* rhombohedral perovskite PrAlO3(10-14)/tetragonal ZnP2(001) heterojunction: ML-r2SCAN+rVV10 with HSE06 band edges (remark: 4f levels left out) valence offset (film less substrate) -2.82 eV
* triclinic Te3SeO8(001) deposited on SiC(100) (F-43m), fit 2: ML-r2SCAN+rVV10 (remark: this method failed a lab check) work of separation 2.87 J/m²
* NaBaSbO4 in No. 197: ML-DFT-HSE06 predicted band gap 4.33 eV
* CrB2 (chromium boride) in No. 191, B vacancy (Vac(B)) diffusion, path: the easiest: ML-r2SCAN on a learned potential's paths migration barrier 0.90 eV
* KMn(CO3)2 in No. 2, O vacancy defect: ML-r2SCAN with HSE06 band edges (remark: further charges may be stable) transition level above valence band (0/-1) 3.01 eV
* P63mc InN(10-10) on Fm-3m Rb2PtCl6(111): ML-r2SCAN+rVV10 (remark: this method failed a lab check) work of separation 0.44 J/m²
* NaScHfO4 (sodium scandium hafnium oxide) in No. 26, Na self-interstitial, in the growth that favours it most: ML-r2SCAN with HSE06 band edges (remark: further charges may be stable) formation energy with Fermi level in mid gap 0.77 eV
* NaMoO2 in P-1, at 300 K: ML-r2SCAN+U isotopically pure lattice thermal conductivity 13.7 W/(m K)
* Ca3Cu2F12 (calcium copper fluoride) in No. 58: ML-DFT-HSE06 predicted band gap 3.51 eV
* MnRu2Se5 (manganese ruthenium selenide) in No. 31, (210)-oriented surface: ML-RPBE adsorption energy of N by RPBE 1.01 eV
* Ba7Ir6S19 in C2/m, neutral Ba vacancy, Ba-rich: ML-DFT-r2SCAN formation energy 6.16 eV
* SmCu2In in Fm-3m: ML-DFT-r2SCAN plasma frequency 4.72 eV
* Pd(001) in contact with Zr-terminated ZrB2(0001): ML-r2SCAN+rVV10 (remark: this method failed a lab check) work of separation 5.61 J/m²
* Al, dilute limit of Ba doping: ML-DFT-r2SCAN heat of solution from its element 3.25 eV
* I14H8Ag2 in No. 2: ML-r2SCAN+rVV10 bulk modulus 10.3 GPa
* Er2YbS4 (erbium ytterbium sulfide) in No. 62: ML-DFT-r2SCAN (remark: 4f levels left out) predicted band gap 0.00 eV
* Rb3Ni6SnF19 (rubidium nickel tin fluoride) in No. 109, at 300 K: ML-r2SCAN+U isotopically pure lattice thermal conductivity 1.61 W/(m K)
* InMoO3 (indium molybdenum oxide) in No. 14, (100)-oriented surface: ML-DFT-r2SCAN work function 4.28 eV
* amorphous Cr57B22Li21 oxide: ML-DFT-r2SCAN (remark: a learned potential made the glass) static dielectric constant 9.4
* ZnGaSe2 in P-3m1: ML-r2SCAN and r2SCAN+rVV10 electronic permittivity 6.68
* non-crystalline Sn–Si–Te (33 at.% Sn, 5 at.% Si and 62 at.% Te): ML-r2SCAN+rVV10 (remark: a learned potential made the glass) formation energy -0.06 eV/atom
* R-3 Mo3Te4(01-12) on Ia-3 AgSbF6(110): ML-r2SCAN+rVV10 with HSE06 band edges (remark: this method failed a lab check) electron barrier 1.05 eV
* non-crystalline SiBAlON (14.4 at.% Si, 14.4 at.% B, 11.2 at.% Al, 44.9 at.% O and 15 at.% N): ML-r2SCAN with HSE06's shift (remark: a learned potential made the glass; this method failed a lab check) predicted Tauc gap 5.64 eV
* Ge2Co5F14 in No. 15, neutral Co vacancy defect, Co-rich: ML-DFT-r2SCAN formation energy 1.79 eV